ML-r2SCAN predicts that Hg₁₂H₁₄CaV₂O₈ in P1̄, No. 2 has a r2SCAN band gap without spin-orbit coupling of 0.93 eV.
ML-r2SCAN predicts that GaYN₂ in Fdd2, No. 43 has a r2SCAN band gap without spin-orbit coupling of 2.49 eV.
ML-r2SCAN predicts that Rb3Ba3Nb2AgTe3Se7 in P-1 has a r2SCAN band gap without spin-orbit coupling of 1.28 eV.
ML-r2SCAN gives C₂H₈F₆CuNZr in P2₁/c, No. 14 a r2SCAN band gap without spin-orbit coupling of 2.71 eV.